# ML estimates for possibly hypothetical materials (not first-principles results)

Compound  Symmetry  Method  Imaginary part of the dielectric function at 633 nm
BCaPdRhSn  P4/nmm  ML-DFT-r2SCAN  14.5
Gd2Pd8Sn  Amm2  ML-DFT-r2SCAN  21.1
Zr-Ni-Ga compound Zr₄NiGa₃  Pmm2  ML-DFT-r2SCAN  14.9
NiSe₄Te  C2/m  ML-r2SCAN+rVV10  22.0
aluminum gold gallium silicide (Al₂Au₄Ga₃Si)  P4̄m2  ML-DFT-r2SCAN  19.5
Al₂CrFe₂Ir₆V  C2/m  ML-DFT-r2SCAN  32.8
NaZr2TiNi  P-3  ML-DFT-r2SCAN  20.2
palladium uranium germanide (Pd₉UGe₂)  P4/mmm  ML-DFT-r2SCAN  31.4
La2Sc6SiGe3Te4  R-3m  ML-DFT-r2SCAN  12.7
Li-Ni compound Li₄Ni  I4/m  ML-DFT-r2SCAN  13.7
CoTe3  R-3  ML-DFT-r2SCAN  27.8
AsNd₅O₂S₂  Cmmm  ML-DFT-r2SCAN  4.2